In place of calculations or measurements, all entries below give a machine-learned model's estimate of what the named method would yield. Some random noise has been added.

The ML-predicted HSE06 functional places the binding energy (positive if they attract) (between neutral defects) for a Ti interstitial defect adjacent to a H interstitial defect (Ti_i–H_i) in ZB InP at 1.6 eV.
Q: What is the ML-predicted HSE06 binding energy (positive if they attract) (between neutral defects) for a F–Ta defect pair (F_i–Ta_Cu) in cubic Cu2O (Pn-3m, No. 224)? A: 3.0 eV.
This section concerns the Ru interstitial at the Si (001) face beneath a layer of a-Ga<sub>0.7</sub>La<sub>0.3</sub>O<sub>1.5</sub> (remark: an idealized interface; a learned potential made the glass), whose minimum segregation energy (interface minus semiconductor interior, at the most favourable site) in ML-predicted r2SCAN is 0.0 eV.
For reference, the ML-predicted HSE06 interstitial trapping energy for one Cl atom in an interstitial position added to a cluster of two Bi substituted next to a vacancy in diamond-cubic Ge (Fd-3m) (remark: all defects neutral) is 2.65 eV.
